The numbers that follow are not calculations or measurements: all are machine-learned estimates of what the specified method would give. Some random noise has been added.

Evaluating the energy of segregation (dopant at the optimal interface site minus dopant in the semiconductor) for the Lu5Si3/Si(001) interface with N on the Si sublattice (remark: an idealized interface) with ML-estimated r2SCAN gives -3.54 eV.
Estimated work of separation for Cr(110)/anti-CdI2-type Ta2C(01-11) with a sheet density of 3.4e14 B atoms per cm² between film and substrate (remark: not checked against measurements) (ML-estimated r2SCAN): 4.5 J/m2.
The ML-estimated HSE06 data give the neutral-pair binding energy (positive when the pair is more stable than its separate neutral parts) for interstitial Ni in the first coordination shell of one Li atom in an interstitial position in bulk hexagonal BN as 1.92 eV.
In the case of a single Pd interstitial at the interface of Ge(110) with an overlayer of Ni2Si (remark: an idealized interface), the solute segregation energy (energy with the dopant at its preferred interface site less that with it in the semiconductor) from ML-estimated r2SCAN is -2.0 eV.
The predicted segregation energy (energy change on moving the dopant from inside the semiconductor to its most stable interface site) for substitutional C placed at the Mo3Ge-on-Ge(001) interface (remark: an idealized interface), using ML-estimated r2SCAN, is about -1.4 eV.
ML-estimated HSE06 pair binding energy (energy of the isolated neutral defects minus that of the neutral pair) for the Al_Ge substitutional defect and substitutional Ca side by side in Ge: 0.76 eV.
The value we adopt for the ML-estimated r2SCAN work of adhesion (energy per area to part the interface into relaxed surfaces, leaving the impurity where the energy is lower) of the Ta(110)/FeB-type TiB(101) interface after the addition of C at a coverage of 1/4 ML (remark: not checked against measurements) is about 4.73 J/m2.
The predicted work of separation after relaxation for a film of Ag(001) on Ga2O3(100) (β-gallia structure) with Ti at a coverage of 3/4 ML at the interface (remark: not checked against measurements), using ML-estimated r2SCAN, is 1.36 J/m2.
If ML-estimated HSE06 is used for Pd at an interstitial site held at a monovacancy with two P substituted in its first shell in Ge (Fd-3m), the resulting trap binding energy (last interstitial only, all species neutral, positive if trapped) is about 3.23 eV.
